Rough figures, taken from calculations and perturbed at random

Compound  Symmetry  Case  Method  Remark  Result
monoclinic HfO2  P21/c  Al on Hf's site next to Ba on Hf's site  approximate HSE06  the host may rearrange around Al_Hf–Ba_Hf(0); the host may rearrange around Al_Hf(+1); the host may rearrange around Ba_Hf(+1); a lower state of Ba_Hf(+1) may be missing  E<sub>bind</sub> for Fermi level at the host's own trapped hole's level (energy cost of separating the pair) 0.95 eV
α-quartz SiO2  P3221  S on O's site next to interstitial Na  approximate HSE06  -  E<sub>bind</sub> for Fermi energy at mid-gap (energy cost of separating the pair) -3.1 eV
hexagonal gallium(III) nitride  -  manganese substitutional on gallium adjacent to an indium substitutional on gallium (MnGa–InGa)  approximate HSE06  -  E<sub>bind</sub> for neutral pair from neutral constituents (energy cost of separating the pair) 0.29 eV
rutile TiO2  P42/mnm  Mg on Ti's site next to a vacancy of O  approximate HSE06  sensitive to the host's soft mode; the host may rearrange around Mg_Ti–v_O(+2)  E<sub>bind</sub> for Mg<sub>Ti</sub><sup>0</sup> + V<sub>O</sub><sup>2+</sup> -> (Mg<sub>Ti</sub>–V<sub>O</sub>)<sup>2+</sup> (energy cost of separating the pair) 0.9 eV